Surrogate-model predictions

| Compound | System | Theory | Result |
|---|---|---|---|
| crystalline InGaZnO4, with Ga and Zn ordered in rows | Ge_Ga-In_O pair | ML-HSE06 | binding energy (positive if they attract) (between neutral defects) 1.65 eV |
| cubic ZnTe | Hf_Zn-H_i pair | ML-estimated HSE06 | binding energy for E_F pinned at the valence band's top -0.51 eV |